Estimates, from a fitted model

For each compound: ML-estimated band gap [electronvolts]; ML-estimated thermal conductivity [W/(m K)]
CsIF₀.₁₆Cl₁.₈₄, 2.67 0.34
CsNbMoO₆ (#227), 3.21 1.5
CaSi6N8, 3.92 10
Br₆GeRb₂Sn, 2.09 0.44
KTiAlS₄, 2.05 1.4
Na₃BiS₃, 2.06 0.9
La₄S₆Se₃O₆ (#148), 2.58 1.8
Ba₀.₄₈Ca₁.₅₂ZnWO₆, 3.59 2.0
YSbO4, 4.29 5.6
PtSeO, 1.02 10
Hg(BiTe₂)₂ (#82), 0.26 0.69
Ga₂P₄Pd₆PbO₂₀, 2.04 3.6
Sr₄Nb₃Zn₈P₁₃, 1.15 2.4
NaEuSbO₄, 2.60 3.5
TlSnBr₃, 2.66 0.33
Ba₀.₂₅Sr₀.₇₅Bi₂O₆, 2.45 3.2